* Ba4GaBiPt2 in P-43m: ML-r²SCAN (remark: without LO-TO splitting) highest-frequency Γ mode without LO–TO splitting 154 cm⁻¹